* Y2CoRuO6 (R3c): ML-r2SCAN+U shifted to the HSE06 gap onset of direct absorption at 10 per μm 2.30 eV
* NbSb3O8 (P1, triclinic): ML-r2SCAN shifted to the HSE06 gap onset of direct absorption at 10 per μm 4.10 eV
* ZnCaO2 (Pna21, orthorhombic): ML-r2SCAN shifted to the HSE06 gap onset of direct absorption at 10 per μm 4.62 eV
* Ru2VK3SO9 (R3c, rhombohedral): ML-r2SCAN+rVV10 shifted to the HSE06 gap onset of direct absorption at 10 per μm 2.52 eV